Values estimated by a neural network for known or invented materials (not calculations):

We ran ML-r²SCAN on SbInTe2 in R-3m, No. 166 and found that its electronic permittivity by r2SCAN is 31.7. When amorphous Sb41Te27Se32 is calculated with ML-r2SCAN+rVV10 (remark: a learned potential made the glass), the formation energy is -0.09 eV/atom. When CeSbSe in P21/c is calculated with ML-r²SCAN, the plasma frequency is 1.45 eV. When the TiSe2/ML BiOCl junction is calculated with ML-r2SCAN+rVV10, the unrelaxed work of separation is 0.22 J/m². We ran ML-r2SCAN+rVV10 on amorphous Si51Au49 oxynitride with 50% N (remark: a learned potential made the glass) and found that its density is 6.20 g/cm³. We ran ML-r²SCAN on the crystalline Hf3ZrN4/ZrO2 interface, with 2 interfacial O atoms per nm² (remark: a learned potential made the glass; this method failed a lab check) and found that its effective work function is 3.52 eV. When Sr2OIF in Pbcn is calculated with ML-r2SCAN+rVV10, the mean electron effective mass is 0.40 m_e. We ran ML-r2SCAN+rVV10 on NaY2TiO5Cl in P4/nmm, No. 129 and found that its hole mass is 1.75 m_e. When CuScGeTe3 in P2_12_12_1, No. 19 is calculated with ML-r2SCAN+rVV10, the mean electron effective mass is 0.59 m_e. We ran ML-r2SCAN+rVV10 with HSE06 band edges on Ir(111)/LaPO4(001) and found that its electron barrier is 3.91 eV. We ran ML-evGW0 on Na2ZnGeO4 in Pc, No. 7 and found that its estimated band gap is 6.09 eV. We ran ML-HSE06, on the structure from r2SCAN+rVV10 on Ac3InSe6 in Cmc21 and found that its electronic permittivity in HSE06 is 5.89. When Ir(111)/HfC(001) is calculated with ML-r2SCAN+rVV10 (remark: this method failed a lab check), the work of separation is 3.53 J/m². When a-Te-Ge-Sb (19 at.% Ge and 8 at.% Sb, balance Te) is calculated with ML-r2SCAN+D3 (remark: a learned potential made the glass), the formation energy is 0.06 eV/atom. When MgGa2Sn3Te5S14 in Amm2, No. 38 is calculated with ML-r2SCAN+rVV10, the formation energy is -0.42 eV/atom. We ran ML-r2SCAN+rVV10 on the Ti3C2Cl2/ML MoSSe (Se side down) junction and found that its unrelaxed work of separation is 0.29 J/m².